# Estimates from a network trained on simulations for real and hypothetical materials

We ran an ML model of the study of adsorption in HSE06+D4 (starting from r2SCAN+rVV10's structures) on the Zr2MnSi6 (0001) surface [P6_222] and found that its HSE06+D4 adsorption energy of sulfur is -2.2 eV.